- Na(AsF6)F (Pnma): ML-r2SCAN and HSE06 summed IR intensity ΣI_IR 1653 km/mol
- ScMnCuSi₂ (#119): ML-r2SCAN mean sound velocity v_m 4.2 km s⁻¹